Estimates, from a fitted model

# ML-estimated second-order elastic constant C44 [GPa]; ML-estimated total thermal conductivity [W/m·K]
VMo is 50 99
MoS3 is 24.3 7.9
VTiCa is 21.0 11.0
Rb2SeI6 is 8.0 0.458
Pd13Ni9 (P-3m1) is 90 87
Ca5Sb3O12F is 48.8 2.10
LiF2 is 13.5 3.31
V0.8Nb0.2 is 36.4 15.5
TiVCo2 (Fm-3m) is 102 22.3
Fe2.691V0.234Ca0.081Mg0.069Sc1.9Si3O12 is 67 3.79
Mn2.71Sn1.29 is 45.7 6.4
Mo5OGe2 is 103 15.6
Li0.02Sc0.98As is 42.4 12.6
Fe0.24Ni0.76 is 126 138
Co0.8Sn0.2 is 64 27.1
Ca0.98H2Ru0.02O2 is 11.3 12.5